Surrogate-model predictions

Q: What does ML-estimated HSE06 give for calcium substituting for gallium next to an extra, interstitial iron atom in wurtzite GaN in P63mc (remark: shallow levels aren't counted)?
A: The 0/-1 charge-state transition energy above the VBM is 3.16 eV.

Task: estimate the surrogate HSE06 result for a complex of a Re_Si substitution and Zn in place of one Si atom in orthorhombic Si2N2O.
Answer: E_B (neutral) 3.97 eV

Q: What does ML-predicted HSE06 give for Ta occupying one Hf site as a nearest neighbour of the N_i defect in Hf0.5Zr0.5O2 in hafnia's polar orthorhombic form, with Hf and Zr in alternate (001) planes?
A: The binding energy for E_F pinned at the conduction band's bottom is 0.01 eV.

Q: What does ML-estimated HSE06 give for the Ge_Si-P_Si complex in β-Si3N4?
A: The fixed-charge binding energy (q = -3) is -0.2 eV.

Task: estimate the ML-predicted HSE06 result for the first-neighbour pair formed by a single Mg atom replacing Y and one N atom in an interstitial position in cubic Y2O3 (remark: shallow levels aren't counted).
Answer: -3/-4 charge-state transition energy above the VBM 4.82 eV

Task: estimate the ML-estimated HSE06 result for a single Y atom replacing La paired with Se at a site normally held by O at nearest-neighbour distance in hexagonal La2O3.
Answer: binding energy (positive if they attract) (between neutral defects) 0.36 eV

Q: What does ML-predicted HSE06 give for B at a site normally held by Ga in the first coordination shell of Fe occupying one Ga site in zinc-blende GaAs in F-43m (remark: shallow levels aren't counted)?
A: The thermodynamic 0/-1 level above the valence band is 0.49 eV.

Task: estimate the surrogate r2SCAN result for interstitially diffusing I in the -1 charge state in monoclinic ZrO2.
Answer: migration barrier 1.75 eV

Task: estimate the ML-predicted HSE06 result for Cu substituting for Hf beside Al substituting for Hf in polar orthorhombic HfO2.
Answer: binding energy (positive if they attract) (Al_Hf(0) + Cu_Hf(0) → Al_Hf–Cu_Hf(0)) 1.27 eV

Task: estimate the ML-estimated HSE06 result for N in interstitial configuration in charge state +1 in HfSiO4 in I41/amd (zircon-type).
Answer: migration barrier 2.07 eV

Task: estimate the surrogate HSE06 result for Sb on B's site next to interstitial C in BN in F-43m.
Answer: binding energy (positive if they attract) (Sb_B(+2) + C_i(+1) → Sb_B–C_i(+3)) -1.33 eV

Task: estimate the surrogate HSE06 result for Zn occupying one Ga site next to one Mo atom in place of a host Ga atom in beta-Ga2O3.
Answer: defect-pair binding energy for Mo_Ga(0) + Zn_Ga(-1) → Mo_Ga–Zn_Ga(-1) 0.05 eV

Q: What does ML-predicted HSE06 give for the Y-on-Zr substitution in the first coordination shell of the Zn_Zr substitutional defect in ZrSiO4 in I41/amd (remark: shallow levels aren't counted)?
A: The charge transition level (0/-1) below the conduction band minimum is 5.79 eV.

Q: What does ML-estimated HSE06 give for Ga on the Al site beside Cd at an Al site in wurtzite AlN in P63mc?
A: The binding energy (positive if they attract) (Cd_Al(-1) + Ga_Al(0) → Cd_Al–Ga_Al(-1)) is -0.02 eV.

Q: What does ML-estimated HSE06 give for the 1NN complex of Nb on the Zn sublattice with one Li atom in an interstitial position in wurtzite ZnO?
A: The neutral-state association energy is -0.44 eV.

Q: What does estimated HSE06 give for the 1NN complex of one Nb atom in place of a host Zn atom with Cd at a site normally held by Zn in sphalerite ZnSe?
A: The complex binding energy for total charge 0 is 0.11 eV.

Task: estimate the ML-estimated HSE06 result for the C-on-O substitution and F at a site normally held by O side by side in theta-Al2O3 in C2/m (remark: shallow levels aren't counted).
Answer: ε(+5/+4) referenced to the valence band edge 0.87 eV

Task: estimate the surrogate HSE06 result for Mg substituting for Si next to Sn in place of one C atom in 4H-SiC in P63mc.
Answer: binding energy for Mg_Si(0) + Sn_C(0) → Mg_Si–Sn_C(0) 2.34 eV

Q: What does estimated HSE06 give for the Sc_Ga-O_i complex in InGaZnO4 in P2/m (an ordered alloy)?
A: The fixed-charge binding energy for Sc_Ga(0) + O_i(-2) → Sc_Ga–O_i(-2) is 0.56 eV.

Q: What does ML-estimated HSE06 give for interstitial H next to a N_i interstitial in C in Fd-3m?
A: The binding energy associated with H_i(0) + N_i(-1) → H_i–N_i(-1) is 2.3 eV.

Task: estimate the estimated HSE06 result for the In_Sn-Mg_Sn pair in cassiterite (SnO2).
Answer: binding energy (positive if they attract) (In_Sn(0) + Mg_Sn(+1) → In_Sn–Mg_Sn(+1)) 0.95 eV

Task: estimate the estimated HSE06 result for the +3 state of the Y interstitial in Sc2O3 in Ia-3 (bixbyite).
Answer: migration barrier 2.08 eV

Task: estimate the surrogate HSE06 result for Ba occupying one Ge site and Bi on the Ge sublattice side by side in alpha-Ge (remark: shallow levels aren't counted).
Answer: thermodynamic +1/0 level above the valence band 0.4 eV

Task: estimate the ML-estimated HSE06 result for one Sb atom in place of a host Sn atom in the first coordination shell of the V_O defect in litharge-type SnO.
Answer: stabilization energy of the pair in Sb_Sn(+1) + v_O(0) → Sb_Sn–v_O(+1) 0.38 eV